Estimates, from a fitted model

Columns: ML-estimated lattice thermal conductivity [W m⁻¹ K⁻¹]; ML-estimated θ_D [K]
VGe2 | 5.8 492
MgAgP | 1.78 324
SnTe3As [P-31m] | 0.63 166
PrSn2Ge2 | 2.37 227
Ca0.686Sr0.294Fe4Sb12.08 [Im-3] | 1.52 291
KTbTe2 [R-3m] | 1.92 187
Cs2Ni3Te4 | 1.28 130
NaFeP | 6.9 377
Na2CdTe4Sn | 0.416 144
MnBiSeO | 1.50 185
O0.86MnSb0.6Bi0.4 | 2.47 207
Y2Te3 | 1.80 207
Ta0.7938Nb0.0162CoSb | 2.99 329
Nb0.85Ir0.3Co0.7Sb | 3.57 328
Nb0.85Co0.85Ni0.15Sb | 3.37 350
MgMnN2 | 18.2 725
Zr5SnSb2 | 3.75 257
SnTe3O | 1.05 170
FeRuBi6 | 1.06 137
Sr3MgCu3Pt3Se13 | 1.21 206
Sr4Mn2CrSb6 | 1.26 205
Zn2CoSb2 | 2.47 279
CrGaFe | 7.4 423
AlInBi2 | 3.97 165